Rough figures, taken from calculations and perturbed at random.

Approximate HSE06 hybrid DFT E_bind for neutral pair from neutral constituents (positive means attraction) for a defect pair of Ti substituting for Ga and Be substituting for Ga in β-Ga2O3: 2.67 eV.
Within the approximate r2SCAN+rVV10 approximation, the W_sep for a B2 NdZn(110)/ε-Ni3N(11-21) stack takes the value 3.39 J m⁻².
Question: For a defect pair of O substituting for As and O substituting for As in GaAs (remark: the host may rearrange around O_As–O_As(0)), what is the E_bind for neutral pair from neutral constituents (positive means attraction) in approximate HSE06 hybrid DFT? Answer: 2.2 eV.
Our approximate PBE0 estimate of the E_bind for (Fe_Ga–Zr_Ga)^{0} from Fe_Ga^{1-} + Zr_Ga^{1+} (positive means attraction) for a defect pair of Zr substituting for Ga and Fe substituting for Ga in monoclinic Ga2O3 is 0.37 eV.
The approximate r2SCAN meta-GGA data give the ΔE_seg (deepest site) for gold containing dissolved chlorine at 400 kelvin as about -0.50 eV.
The approximate r2SCAN+rVV10 with HSE06 band edges data give the conduction-band edge of ZrO2 above that of ZnO for cubic ZrO2(111)/hexagonal ZnO(10-10) as 1.76 eV.
In this work, the ΔE_seg (deepest site) for ruthenium containing dissolved chlorine at 400 kelvin at the approximate r2SCAN meta-GGA level is about -2.26 eV.
In approximate HSE06 with spin–orbit coupling, the valence-band edge of In0.1875Al0.75Ga0.0625N above that of Al0.5625Ga0.4375N associated with the interface of In0.1875Al0.75Ga0.0625N with Ga0.4375Al0.5625N, coherently strained to (10−10)-oriented GaN (remark: this method failed a lab check: barrier for holes) is 0.20 eV.
Based on approximate HSE06 hybrid DFT, the E_bind for neutral pair from neutral constituents (positive means attraction) for a defect pair of N substituting for S and Cl substituting for S in tungstenite (WS2) (P6_3/mmc) is estimated at 1.7 eV.
Approximate r2SCAN+rVV10 with HSE06 band edges valence-band edge of BaSe above that of LuNiSb for cubic BaSe(100)/cubic LuNiSb(110): -3.01 eV.
Next is the interface of AlSb0.5625As0.4375 with AlSb, coherently strained to (001)-oriented InAs, where approximate HSE06 with spin–orbit coupling puts the conduction-band edge of AlSb above that of AlAs0.4375Sb0.5625 at about 0.16 eV.
The entry for substitutional As on Ge or Si sites at the Si0.75Ge0.25/Si(110) interface (areal density 1.19 × 10¹⁴ cm⁻²) (remark: the alloy is an ordered stand-in) records the approximate HSE06 hybrid DFT relative energy E_rel at the germanium site in the 1st atomic plane of Si0.75Ge0.25 (main interface site taken as zero) as 0.1 eV.
The entry for monoclinic Cu2SnS3(010)/cubic SrO(100) records the approximate r2SCAN+rVV10 with HSE06 band edges valence-band edge of Cu2SnS3 above that of SrO as about 1.4 eV.
